Q: What does ML-DD-RSH-CAM with spin-orbit coupling give for Lu₂O₆S in C2/c?
A: The estimated band gap is 9.0 eV.